Estimates, from a fitted model

For each compound: ML-estimated elastic stiffness constant C12 [GPa]; ML-estimated atomic volume [Å³/atom]; ML-estimated heat conductivity [W/mK]; ML-estimated coefficient of linear thermal expansion [×10⁻⁶ K⁻¹]
SeF6 3.4 14.77 1.5 35
CrRhPt 170 13.97 37 10
YAg15Pd6 100 16.81 120 16
HoTl9Se6 17 29.4 0.43 20
MgNO3 39 10.86 3.7 22
Cs6SrO4 12 29.5 0.77 26
BaKF3 23 20.4 2.4 25
Ba3AsF11 31 15.75 1.2 21
YGe7.2Cu4.8 (space group I4/mmm, No. 139) 70 16.04 20 16
V6Cd6InPO25 67 13.36 2.1 5.4
Ga2.085Se2.85S0.15 21 24.5 1.6 10
Y2CoO4 110 12.98 3.8 10
HoNb2Ir2 150 18.49 22 6.8
TaFePd 170 14.52 15 9
Al0.1Cr0.9 100 12.23 15 10
Ti2Ni17 (space group R-3m, No. 166) 130 11.30 43 12
GeB2Mo5 160 12.71 22 7.6
CaIrF6 2.7 14.96 1.7 24
PtSeO 80 16.14 10 9
H4ZrN2S 22 11.58 4.1 16
Ti3O4 120 10.25 4.7 11
PtNi2 170 12.45 90 12